Properties predicted by machine learning for real and hypothetical materials (not first-principles results)

orthorhombic GaAl4P5 [Imm2, No. 44], titanium atom occupying an aluminum lattice site; ML-DD-RSH-CAM (remark: further charges may be stable); transition level above valence band (+1/0): 0.91 eV
WMoS4 [P-6m2], I on S's site; ML-r²SCAN+rVV10 with HSE06 band edges (remark: further charges may be stable); transition level above valence band (0/-1): 1.43 eV
P6/mmm MgB2(0001) on Pc Ag2ZnSiS4(010); ML-r²SCAN+rVV10 with HSE06 band edges (remark: this method failed a lab check); electron barrier: 1.10 eV
triclinic Y4Sc8Ni9Ge3 [P-1, No. 2], (1 0 -1) face; ML-r2SCAN; work function: 3.12 eV
ML ZrNCl in contact with Ru(10-11); ML-r²SCAN+rVV10; unrelaxed work of separation: 0.52 J/m²
TiTeSe bilayer; ML-r²SCAN+rVV10 (remark: this method failed a lab check); work of separation: 0.331 J/m²
rhombohedral Na2SnGeCl3Br3 [R3, No. 146], (21-31) face; ML-r²SCAN+rVV10; surface energy: 0.23 J/m2
MgxZn1−xO (x = 0.25)/In0.0625Al0.6875Ga0.25N heterostructure (substrate: GaN(0001)); ML-HSE06 + SOC (remark: this method failed a lab check); hole barrier from the first layer into the second: 0.27 eV
EuGa2Se2S2 [Cccm]; ML-r²SCAN+rVV10; bulk modulus: 41.2 GPa
hexagonal Mo2N3 [P6_3/mcm, No. 193], (10-10) face; ML-r2SCAN; work function: 4.59 eV
monoclinic Os3IrB4 [P2, No. 3]; ML-r2SCAN; plasma frequency: 3.22 eV
orthorhombic GdNpTe4 [Imm2, No. 44]; ML-r2SCAN; shear modulus: 24.9 GPa
amorphous Bi71Zn29 oxide; ML-r2SCAN (remark: a learned potential made the glass); static dielectric constant: 22.7
monoclinic La4GeBiTe2 [P2/m, No. 10], (1 1 1) face; ML-r²SCAN+rVV10; work function: 3.22 eV
Hf5Si3(0001) on a HfN(100) substrate; ML-r²SCAN+rVV10 (remark: this method failed a lab check); work of separation: 2.80 J/m²
monoclinic Ag2Al2Se3S [Pc, No. 7]; ML-r2SCAN; estimated band gap: 2.09 eV